amorphous Al$_{19.4}$Si$_{11.3}$Ti$_{5.9}$O$_{63.4}$ | ML-r2SCAN (remark: a learned potential made the glass) | estimated band gap (tail states included): 3.12 eV
amorphous germanium-silicon-tellurium-selenium (28 at.% Ge, 13 at.% Si, 27 at.% Te and 32 at.% Se) | ML-HSE06 (remark: a learned potential made the glass) | estimated electronic band gap ignoring tail states: 1.75 eV